Surrogate-model predictions for real and hypothetical materials (not calculations).

When BaSrCa$_2$Si$_2$ [P4/nmm, tetragonal] is calculated with ML-r²SCAN shifted to the HSE06 gap, the estimated absorption onset energy minus bandgap is 0.101 eV.
We ran ML-DFT-r2SCAN on tricalcium diborate [Ama2, orthorhombic] and found that its average LO phonon energy is 60.6 meV.
When Pr$_2$CoIn$_3$ [Pmm2, orthorhombic] is calculated with ML-DFT-r2SCAN, the volume-normalized absorption cross section of a small nanosphere in water (700–1350 nm) is 5.43 μm²/μm³.
When Ni substituting for Mg in magnesium selenide [Fm-3m, cubic] (optimal growth conditions for forming the defect) is calculated with ML-r²SCAN with HSE06 band edges (remark: further charges may be stable), the formation energy E$_f$ of the defect with charge 0 for a Fermi level at the top of the valence band is 0.68 eV.